# Values estimated by a neural network for known or invented materials (not first-principles results)

According to ML-r²SCAN+rVV10, P41212 SiO2(100) on Pnma Sb2S3(100) (remark: this method failed a lab check) has a work of separation of 1.22 J/m².

According to ML-DFT-r2SCAN, the (110) surface of YCu3O4 (space group Pm-3n) has an adsorption energy of N by r2SCAN of 1.93 eV.

At the ML-r²SCAN+rVV10 level, the (11$\bar{2}$0) GeScSe surface (space group R$\bar{3}$m) shows a work function of 4.38 eV.

According to ML-r²SCAN+rVV10 with HSE06 band edges, the BiOCl(001)/Cu$_{2}$CdSiTe$_{4}$(001) heterointerface has a valence offset (film less substrate) of -3.41 eV.

According to ML-r²SCAN with HSE06's shift, a-B$_{36.8}$Al$_{3.2}$O$_{60}$ (remark: a learned potential made the glass; this method failed a lab check) has a predicted Tauc gap of 7.85 eV.

According to ML-DFT-r2SCAN, a-Sn$_{24.4}$W$_{5.1}$Ga$_{2.6}$O$_{67.9}$ (remark: a learned potential made the glass) has a static dielectric constant of 14.3.

At the ML-r²SCAN+D4 level, the (010) CuMoS$_{4}$ surface (space group Pm) shows a work function of 5.32 eV.

At the ML-r²SCAN+rVV10 level, Ag$_{7}$Br$_{27}$NbRb$_{15}$ (space group Pnma) shows a mean electron mass of 9.0 m_e.